Estimated by a model fitted to DFT

rutile GeO2, S_O-V_O pair in charge state +2 / ML-predicted HSE06 / diffusion barrier 2.56 eV
wurtzite GaN, Ni_Ga–V_Ga complex, q = -2 / surrogate r2SCAN / diffusion barrier 2.25 eV
ferroelectric orthorhombic HfO2, substitutional Mn on the Hf site immediately neighbouring one La atom in place of a host Hf atom / ML-HSE06 / pair binding energy for a Fermi level at the host's own trapped hole's level -0.07 eV
bulk 2H-WSe2, Al_W substitutional defect as a nearest neighbour of the Mg-on-W substitution / surrogate HSE06 / binding energy associated with Al_W(-2) + Mg_W(-1) → Al_W–Mg_W(-3) 0.16 eV
zinc-blende GaAs [F-43m], interstitial N next to interstitial vanadium (V, which isn't a vacancy) / ML-HSE (remark: shallow levels aren't counted) / E(+2/+1) - E_VBM 0.01 eV
cubic diamond (C), nearest-neighbour configuration of Te substituting for C and an extra Cl atom between lattice sites / ML-estimated HSE06 (remark: shallow levels aren't counted) / +2/+1 charge-state transition energy above the VBM 1.12 eV
cubic GaP, complex of substitutional Sc on the Ga sublattice and Ti on the Ga site / ML-HSE06 / binding energy of the pair in charge state +1 0.09 eV
bixbyite In2O3 [Ia-3], P atom occupying an In site next to a W atom occupying an In site / ML-estimated HSE06 / complex binding energy for total charge +3 0.88 eV
hafnon (HfSiO4), first-neighbour pair formed by F at a site normally held by O and substitutional Ta on the Si site / estimated HSE06 (remark: shallow levels aren't counted) / charge transition level (0/-1) below the conduction band minimum 1.4 eV
zinc-blende ZnSe [F-43m], one Mn atom in place of a host Zn atom as a nearest neighbour of the Be-on-Zn substitution / ML-predicted HSE06 / binding energy for Be_Zn(0) + Mn_Zn(+1) → Be_Zn–Mn_Zn(+1) 0.1 eV
β-Ga2O3, Ga on O's site next to Zn on Ga's site / ML-predicted HSE06 (remark: shallow levels aren't counted) / transition level above valence band (-1/-2) 3.95 eV
zinc-blende ZnS, one Cl atom in an interstitial position with C on the S sublattice as its nearest neighbour / estimated HSE06 / binding energy (attraction positive) for C_S(-2) + Cl_i(-1) → C_S–Cl_i(-3) -0.56 eV
Hf0.5Zr0.5O2 in hafnia's polar orthorhombic form, with Hf and Zr in alternate (001) planes, La on Hf's site next to a vacancy of Hf / ML-HSE06 / stabilization energy of the pair in La_Hf(0) + v_Hf(0) → La_Hf–v_Hf(0) 1.22 eV
α-Al2O3 [R-3c], Li on the Al site paired with substitutional Mg on the Al sublattice / ML-estimated HSE06 (remark: shallow levels aren't counted) / thermodynamic charge transition level (+2/+1) from the valence band 0.1 eV
ZrO2 [P42/nmc], Mg(i) [+2], tetragonal / ML-HSE06 / migration barrier 2.07 eV
In0.5Ga0.5As, with In and Ga in alternate (001) planes (the real alloy is mostly random), N on As's site next to Sb on Ga's site / estimated HSE06 / energy lowering upon pairing, N_As(0) + Sb_Ga(+2) + e⁻ → N_As–Sb_Ga(+1) 0.26 eV
ZnTe [F-43m], 1NN complex of a single Li atom replacing Zn with P substituting for Te / ML-HSE06 / binding energy (positive if they attract) (Li_Zn(-1) + P_Te(-1) → Li_Zn–P_Te(-2)) -0.31 eV
diamond cubic Si [Fd-3m], Cu_i-Cu_i complex / estimated HSE06 / binding energy (positive if they attract) (Cu_i(0) + Cu_i(0) → Cu_i–Cu_i(0)) 0.63 eV
rutile TiO2 [P42/mnm], Ag_Ti-C_O pair / ML-estimated HSE06 / binding energy at E_F = the host's own trapped hole's level 0.76 eV
Sc2O3 [Ia-3], Ag migration by the interstitial mechanism, bixbyite, charge +2 / estimated r2SCAN / rate-limiting migration barrier 1.68 eV
Si2N2O [Cmc21], Cl on N moving with a neighbouring V_N with charge +3, orthorhombic / estimated HSE06 / long-range migration barrier 4.63 eV
α-quartz SiO2, nearest-neighbor pair of Cu at a Si site and substitutional Al on the Si sublattice / ML-HSE06 (remark: shallow levels aren't counted) / thermodynamic 0/-1 level above the valence band 1.58 eV
zinc-blende GaSb, substitutional Te on the Sb sublattice beside C substituting for Ga / ML-predicted HSE06 (remark: shallow levels aren't counted) / +2/0 level, VBM-referenced 0.12 eV
fluorite CaF2, Br substituting for F directly beside the Cl_F substitutional defect / surrogate HSE06 (remark: shallow levels aren't counted) / E(0/-1) − E_VBM 9.21 eV
ceria (CeO2) [Fm-3m], first-neighbour pair formed by the B-on-Ce substitution and an empty O lattice site / ML-estimated HSE06 (remark: shallow levels aren't counted) / location of ε(+4/+3) above the valence band edge 0.31 eV
4H-SiC [P63mc], Zn on C's site next to interstitial vanadium (V, which isn't a vacancy) / surrogate HSE06 / binding energy (positive if they attract) (Zn_C(0) + vanadium_i(+2) → Zn_C–vanadium_i(+2)) 2.36 eV
tetragonal SrTiO3, Te on O's site next to interstitial N / ML-HSE06 / binding energy evaluated at mid-gap 0.22 eV
zinc-blende InP, nearest-neighbor pair of substitutional selenium on the phosphorus sublattice and carbon substituting for indium / surrogate HSE06 (remark: shallow levels aren't counted) / energy of the +2/0 transition above the valence band top 0.68 eV
InGaZnO4 [P2/m], As substituting for O paired with an extra, interstitial H atom, an ordered alloy / surrogate HSE06 (remark: shallow levels aren't counted) / E(+6/+4) − E_VBM 0.5 eV
ZnO [P63mc], Ni migration by the interstitial mechanism, wurtzite, charge +1 / ML-predicted r2SCAN / hopping barrier for long-range diffusion 0.47 eV
germanium, selenium in place of one germanium atom beside bromine in place of one germanium atom / estimated HSE06 / binding energy for Br_Ge(+1) + Se_Ge(+2) → Br_Ge–Se_Ge(+3) 0.9 eV
rhombohedral LaAlO3, substitutional Ti on the La sublattice next to a vacant O site / ML-HSE06 (remark: shallow levels aren't counted) / ε(+1/0) referenced to the valence band edge 4 eV